A fitted model's guesses for possibly hypothetical materials

Q: What does ML-r2SCAN+rVV10 with HSE06 band edges give for an InTaO4 (110)/Al2TiO5 (010) stack?
A: The VBO (InTaO4 − Al2TiO5) is 0.0 eV.

Task: estimate the ML-r2SCAN result for triclinic ordered Cs0.75Na2.25BO3 (No. 1).
Answer: predicted E_gap 3.6 eV

Q: What does ML-r2SCAN give for the neutral carbon vacancy in orthorhombic Y12TaAl3C3N4 (No. 63) (under carbon-rich conditions)?
A: The formation energy E_f is 1.4 eV.

Task: estimate the ML-r2SCAN on a learned potential's paths result for Zr migration by the vacancy mechanism in MnZr7 (Fm-3m) (path: the easiest).
Answer: E_mig 0.5 eV